Ag2CdSe4Si (space group I-42m) was studied in ML-HSE06, where its estimated band gap equals 1.35 eV. La2PtRh2Si3 (space group Amm2) was studied in ML-HSE06, where its estimated band gap equals 0.00 eV.